# Properties predicted by machine learning for materials that may not exist (not first-principles results)

compound & theory & remark & n-type Schottky barrier [eV] \\
\hline
Im-3m Na(110) on Ia-3 Tm2O3(110) & ML-r²SCAN+rVV10 with HSE06 band edges & this method failed a lab check; 4f levels left out & 1.3 \\
TiIr3 (110)/BaSnO3 (110) & ML-r²SCAN+rVV10 with HSE06 band edges & this method failed a lab check & -0.4 \\
Pm-3m AuZn(111) on P63mc AlN(10-10) & ML-r²SCAN+rVV10 with HSE06 band edges & this method failed a lab check & 3.1 \\
LaPd3 (111)/Ba2TiSi2O8 (100) & ML-r²SCAN+rVV10 with HSE06 band edges & this method failed a lab check & 1.1 \\
Pnma Co2Si(100) on Fm-3m KF(100) & ML-r²SCAN+rVV10 with HSE06 band edges & this method failed a lab check & 2.3 \\
Im-3m Mo(110) on Fm-3m LaP(100) & ML-r²SCAN+rVV10 with HSE06 band edges & this method failed a lab check & -0.5 \\
Fd-3m LuIr2(110) on I-42m Ag2ZnSnS4(001) & ML-r²SCAN+rVV10 with HSE06 band edges & this method failed a lab check & 0.3 \\
P4/mmm TiAl(001) on R-3m MgAl2Se4(0001) & ML-r²SCAN+rVV10 with HSE06 band edges & this method failed a lab check & 0.2 \\
Zr (10-11)/Sr3GeO (010) & ML-r²SCAN+rVV10 with HSE06 band edges & this method failed a lab check & 0.6 \\
HfB2 (0001)/TeO2 (100) & ML-r²SCAN+rVV10 with HSE06 band edges & this method failed a lab check & 2.0 \\
Cu (100)/RbCl (110), fit 3 & ML-r²SCAN+rVV10 with HSE06 band edges & this method failed a lab check & 2.2 \\
Bi (0001)/B6P (0001) & ML-r²SCAN+rVV10 with HSE06 band edges & this method failed a lab check & 1.2 \\